Estimated by a model fitted to DFT

film of orthorhombic YGe3(001) on trigonal Mg3Sb2(0001) by estimated r²SCAN+rVV10 (remark: this method failed a lab check: work of separation) => interface separation energy 1.11 J/m2
film of hexagonal Ti2GaC(0001) on cubic CeO2(110) by estimated r²SCAN+rVV10 (remark: this method failed a lab check: work of separation) => interface separation energy 3.69 J/m2